monoclinic Ru4Bi3La6Ca2Sr (Pm)
functional: ML-DFT (r2SCAN)
root-mean-square Fermi velocity: 2.9 ×10⁵ m/s